Estimated by a model fitted to DFT

| Compound | Symmetry | Case | Theory | Result |
|---|---|---|---|---|
| α-quartz SiO2 | P3221 | arsenic on the oxygen site paired with a germanium atom occupying a silicon site | ML-predicted HSE06 | charge-neutral pair binding energy 0.73 eV |
| zinc-blende GaAs | - | nearest-neighbor pair of a Li_i interstitial and Li in place of one Ga atom | ML-HSE06 | Fermi-level-dependent binding energy at the valence band's top 0.61 eV |
| monoclinic HfO2 | - | nearest-neighbour configuration of substitutional Be on the Hf site and an interstitial F atom | ML-predicted HSE06 | binding energy (positive if they attract) (Be_Hf(0) + F_i(-1) → Be_Hf–F_i(-1)) 1.98 eV |